ML-r2SCAN+rVV10 with HSE06 band edges predicts that Ir(111) on Si3N4(0001) (β-silicon nitride structure) has an electron barrier of 4.25 eV.
an ML model of a dielectric-dependent hybrid with spin–orbit coupling gives LaLu0.25Sc0.75O3/KTaO3, pseudomorphic on BaHf0.75Ti0.25O3(001) (remark: this method failed a lab check) an electron barrier from the first layer into the second of -2.59 eV.
ML-DFT-r2SCAN predicts that amorphous SiO2/HfO2 with an oxide layer of 75% Sn and 25% Be (remark: a learned potential made the glass; this method failed a lab check; the HfO2 is largely crystalline) has a threshold shift of 0.003 V.
ML-HSE06 with spin–orbit coupling gives InP0.625As0.375/Ga0.5625Al0.4375Sb, pseudomorphic on MgS0.5Te0.5(110) (remark: this method failed a lab check) a hole barrier from the first layer into the second of -0.75 eV.
an ML model of a dielectric-dependent hybrid with spin–orbit coupling gives β-Ga1.25Al0.75O3/β-Al0.25In0.25Ga1.5O3, pseudomorphic on β-In0.25Ga1.75O3(001) (remark: this method failed a lab check) a hole barrier from the first layer into the second of -0.02 eV.
ML-r2SCAN+rVV10 with HSE06 band edges predicts that As on S's site in Hf3ZrS8 [R-3m] (remark: further charges may be stable) has a transition level above valence band (+1/0) of 0.52 eV.
ML-r2SCAN with HSE06 band edges predicts that a CaGe/ZnO(0001) stack (remark: this method failed a lab check) has an electron barrier of -0.69 eV.
ML-r2SCAN+rVV10 with HSE06 band edges predicts that Na(111) on NaCl(100) (remark: this method failed a lab check) has an electron barrier of 1.11 eV.
ML-r2SCAN+rVV10 with HSE06 band edges predicts that CaO(110) covered by Pt(111) has an electron barrier of 2.77 eV.
ML-DFT-r2SCAN gives Ga19Sb15As2P2 [C2, no. 5] a bulk modulus of 57 GPa.
ML-HSE06 with spin–orbit coupling gives In0.6875Al0.3125P0.875Sb0.125/GaSb0.9375As0.0625, pseudomorphic on InAs0.4375P0.5625(110) (remark: this method failed a lab check) a hole barrier from the first layer into the second of -0.91 eV.
ML-DFT-r2SCAN gives Hf4Zr2InSi3Sn2 [Amm2, no. 38] a plasma energy in r2SCAN of 2.92 eV.
ML-r2SCAN+rVV10 predicts that I4/mmm In(101) on P-3m1 SiTe2(10-10), fit 3 (remark: this method failed a lab check) has a work of separation of 0.78 J/m².
ML-r2SCAN+rVV10 predicts that ZnGaAlSiN4 [Pc, no. 7] has a formation energy of -1.12 eV per atom.
ML-r2SCAN+rVV10 with HSE06 band edges gives monolayer InSe on Os(10-10) (remark: this method failed a lab check) an electron barrier of 1.02 eV.
ML-r2SCAN+rVV10 predicts that NiGe(011) covered by CuAu(101) (remark: this method failed a lab check) has a work of separation of 2.21 J/m².